Machine-learning estimates, not calculations

[ML-estimated r²SCAN+rVV10] cubic V3Sb (110) on a fcc Pt (100) substrate: ideal work of separation (W_sep) = 6.65 J/m^2
[ML-estimated r²SCAN+rVV10] tetragonal AgAlSe2 (101) on a TiO2 (101) (P42/mnm) substrate: ideal work of separation (W_sep) = 0.96 J/m^2
[ML-estimated r²SCAN+rVV10] I-42d CuInSe2(103) on I-42m Cu2CdSnS4(103): ideal work of separation (W_sep) = 1.34 J/m^2
[ML-estimated r²SCAN+rVV10] hexagonal YCu5 (10-10) on a tetragonal RbN3 (101) substrate (remark: this method failed a lab check: work of separation): ideal work of separation (W_sep) = 0.76 J/m^2
[ML-estimated r²SCAN+rVV10] marcasite-type NiSb2 (010) on a TiO2 (112) (I41/amd) substrate (remark: this method failed a lab check: work of separation): ideal work of separation (W_sep) = 0.34 J/m^2
[ML-estimated r²SCAN+rVV10] tetragonal PtS (110) on an orthorhombic Zn2SnO4 (001) [spinel (100)] substrate: ideal work of separation (W_sep) = 1.48 J/m^2
[ML-estimated r²SCAN+rVV10] Al(111) on Ga2O3(0001) (corundum structure) (remark: this method failed a lab check: a work of adhesion's change between two substrates): separation work = 1.69 J/m^2
[ML-estimated r²SCAN+rVV10] hexagonal Nb2GaC (0001) on a cuprite Cu2O (111) substrate (remark: this method failed a lab check: work of separation): ideal work of separation (W_sep) = 4.1 J/m^2
[ML-estimated r²SCAN+rVV10] tetragonal V5Si3 (101) on a rhombohedral AlF3 (01-12) substrate (remark: this method failed a lab check: work of separation): ideal work of separation (W_sep) = 0.95 J/m^2
[ML-estimated r²SCAN+rVV10] α-MoB (001) on a cubic PbSe (100) substrate (remark: this method failed a lab check: work of separation): ideal work of separation (W_sep) = 1.55 J/m^2
[ML-estimated r²SCAN+rVV10] pyrochlore La2Zr2O7 (110) on a half-Heusler DyNiSb (110) substrate: ideal work of separation (W_sep) = 1.04 J/m^2
[ML-estimated r²SCAN+rVV10] I4/mmm BaO2(001) on Cmce BaSiN2(010): ideal work of separation (W_sep) = 0.57 J/m^2
[ML-estimated r²SCAN+rVV10] Pm-3m SrTl(110) on R-3 CrBr3(0001) (remark: this method failed a lab check: work of separation): ideal work of separation (W_sep) = 0.48 J/m^2
[ML-estimated r²SCAN+rVV10] Fm-3m Th(111) on Cmc21 Ag2GeS3(110) (remark: this method failed a lab check: work of separation): ideal work of separation (W_sep) = 2.96 J/m^2
[ML-estimated r²SCAN+rVV10] Pu2C3-type Y2C3 (100) on a tetragonal FePd (001) substrate: ideal work of separation (W_sep) = 3.11 J/m^2
[ML-estimated r²SCAN+rVV10] hexagonal BaAg5 (11-21) on a cubic LaNi2 (100) substrate: ideal work of separation (W_sep) = 2.29 J/m^2